Compound  Space group  Functional  Remark  Predicted Eg [eV]
IrNiO₆Te  P3̄1c, No. 163  ML-HSE  -  0.7
SiTe7S8O32  P1  ML-HSE  -  4.2
Sr2CdB6O12  R-3  ML-HSE  -  6.3
AsO₇RbScV  P2₁, No. 4  ML-HSE  -  4.8
Ag₂F₆Li  P222₁, No. 17  ML-HSE  -  1.8
N₃₉P₅Pm₃₂Zn₂  Cm, No. 8  ML-DD-RSH-CAM with spin-orbit coupling  4f levels left out  1.4
NiFeO₄·H₂O  C2/c, No. 15  ML-HSE  -  1.8
GaPSeSi  P3m1, No. 156  ML-HSE  -  1.5
CdLiMg₄O₁₁TcW  P1̄, No. 2  ML-DD-r²SCANH with spin-orbit coupling  -  2.2
LiGe2VO6  Pc  ML-HSE  -  3.2
Ag5PdSe5  C2/m  ML-HSE  -  0.0
GeI₄Pb  P2/m, No. 10  ML-DD-r²SCANH with spin-orbit coupling  -  2.7
Eu2Sb6Te5Pb4S10  Pm  ML-HSE  -  0.9
AcLiS₂  C2/c, No. 15  ML-DD-RSH-CAM with spin-orbit coupling  -  3.8
Ca₃Ho₂O₆  I4/mmm, No. 139  ML-GW (G0W0 from r²SCAN)  4f levels left out  5.0
BaF₄Pd  I4/mcm, No. 140  ML-DD-RSH-CAM with spin-orbit coupling  -  7.0